Formula; Functional; Interfacial dipole [eV]
Nb4O5(100) [P42/nmc] grown on LaP(100) [Fm-3m]; ML-r²SCAN+rVV10; 0.77
P6/mmm LaCu2(0001) on C2/c SnNb2O6(001); ML-r²SCAN+rVV10; -1.17
Cmcm FeAl6(001) on P-62m NaO(10-10); ML-r²SCAN+rVV10; 2.59
TiO2(100) [P42/mnm] grown on CeO2(110) [Fm-3m]; ML-r²SCAN+rVV10; 2.30